Surrogate-model predictions

| Formula | Space group | System | Method | Remark | Result |
|---|---|---|---|---|---|
| 2H-WSe2 | - | Cd on W's site next to Fe on W's site | ML-HSE06 | shallow levels aren't counted | thermodynamic charge transition level (0/-1) from the valence band 0.47 eV |
| silicon | - | extra Li atom between lattice sites adjacent to the Ag-on-Si substitution | surrogate HSE06 | shallow levels aren't counted | transition level above valence band (-1/-2) 1.12 eV |
| rock-salt MgO | - | interstitial Mn atom paired with the Lu_Mg substitutional defect at nearest-neighbour distance | ML-predicted HSE06 | shallow levels aren't counted | position of the +4/+3 level above the VBM 1.12 eV |
| 2H-WS2 | P63/mmc | one Zn atom in place of a host W atom with Zr occupying one W site as its nearest neighbour | ML-predicted HSE06 | shallow levels aren't counted | transition level above valence band (0/-1) 0.09 eV |
| 4H-SiC | P63mc | extra F atom between lattice sites with the Pt_C substitutional defect as its nearest neighbour | ML-predicted HSE06 | shallow levels aren't counted | transition level for 0/-1 relative to the VBM 1.98 eV |
| β-Ga2O3 | - | nearest-neighbour pair of a single Zn atom replacing Ga and the Si_O substitutional defect | ML-estimated HSE06 | shallow levels aren't counted | transition level for -1/-2 relative to the VBM 3.92 eV |
| monoclinic HfO2 | - | complex of Li at an interstitial site and the Y-on-Hf substitution at nearest-neighbour separation | ML-predicted HSE06 | shallow levels aren't counted | transition level above valence band (-1/-2) 5.6 eV |
| zinc-blende GaAs | - | one Ta atom in place of a host Ga atom directly beside an extra F atom between lattice sites | ML-estimated HSE06 | shallow levels aren't counted | energy of the +1/0 transition above the valence band top 0.91 eV |
| zinc-blende SiGe | F-43m | O on Ge's site next to interstitial K, an ordered alloy | ML-HSE06 | shallow levels aren't counted | 0/-1 thermodynamic level (from VBM) 0.73 eV |
| tetragonal SrTiO3 | I4/mcm | complex of substitutional aluminum on the strontium sublattice and a S_O substitution | estimated HSE06 | shallow levels aren't counted | transition level above valence band (+7/+5) 1.07 eV |
| monoclinic ZrO2 | - | P on Zr's site next to Ta on Zr's site | estimated HSE06 | shallow levels aren't counted | -2/-3 ionization level above the VBM 4.95 eV |
| low quartz (SiO2) | - | Br on O's site next to interstitial O | ML-estimated HSE06 | shallow levels aren't counted | location of ε(0/-1) above the valence band edge 3.17 eV |
| sapphire (Al2O3) | - | single Al interstitial directly beside one Be atom in place of a host Al atom | surrogate HSE06 | shallow levels aren't counted | location of ε(0/-1) above the valence band edge 8.09 eV |
| hexagonal La2O3 | - | Li-on-La substitution as a nearest neighbour of C on the La sublattice | ML-HSE06 | shallow levels aren't counted | transition level above valence band (+1/-1) 1.4 eV |
| HfSiO4 | I41/amd | S on O's site next to a vacancy of Hf | estimated HSE06 | shallow levels aren't counted | transition level for -2/-4 relative to the VBM 3.55 eV |
| c-In2O3 | - | F_O-Mn_i pair | ML-estimated HSE06 | shallow levels aren't counted | location of ε(+4/+3) above the valence band edge 0.91 eV |
| sinoite (Si2N2O) | - | B on Si's site next to Sn on Si's site | estimated HSE06 | shallow levels aren't counted | energy of the 0/-1 transition above the valence band top 1.19 eV |
| wurtzite GaN | - | C substituting for Ga directly beside the C_i defect | surrogate HSE06 | shallow levels aren't counted | thermodynamic charge transition level (+2/+1) from the valence band 1.22 eV |
| fluorite CeO2 | - | Ta occupying one Ce site and Hf at a site normally held by Ce side by side | surrogate HSE06 | shallow levels aren't counted | transition level for 0/-1 relative to the VBM 3.43 eV |